crystal	symmetry	case	functional	result
LaSr2GeRh	Cmmm	-	ML-DFT-r2SCAN	shear modulus G 19.8 GPa
YRb2Cl5	Pnma	T = 300 K	ML-DFT-r2SCAN	kL (no isotope scattering) 0.58 W m-1 K-1